ML estimates for real and hypothetical materials (not simulated directly):

| formula | symmetry | functional | absorption of a small sphere in water (400 to 700 nm) [μm²/μm³] |
|---|---|---|---|
| CoNi4Rh | Cmmm | ML-r2SCAN | 11.6 |
| CuNi₅Ta₂ | Pbam | ML-r2SCAN | 8.02 |
| BaGa₉NiPd₂Y₄ | P4/mmm | ML-r2SCAN | 15.6 |
| Au₂SnSr₂ | Immm | ML-r2SCAN | 28.9 |
| Au₂₇Ni₉Sc₆Tb₄Ti₂ | Amm2 | ML-r2SCAN | 16.3 |
| Mn₁₅Pd₅Rh₄Sc₄Zr₁₂ | C2/m | ML-r2SCAN | 14.7 |
| Co₇Sc | Fm3̄m | ML-r2SCAN | 13.5 |
| Sc6AgGe2 | P42/mnm | ML-r2SCAN | 18.2 |